Surrogate-model predictions

Task: estimate the ML-estimated HSE06 result for Sn on Hf's site next to interstitial H in monoclinic HfO2 (P21/c) (remark: shallow levels aren't counted).
Answer: trap depth Ec − Et (−1/+1) 1.79 eV

Task: estimate the estimated HSE06 result for carbon-vacancy-assisted migration of carbon-site chromium in SiC (P63mc) (4H, q=+1).
Answer: migration barrier 5.46 eV

Q: What does estimated HSE06 give for O on Zr's site next to Si on Zr's site in monoclinic ZrO2 (P21/c)?
A: The pair binding energy (EF = Ev + Eg/2, positive if bound) is 0.9 eV.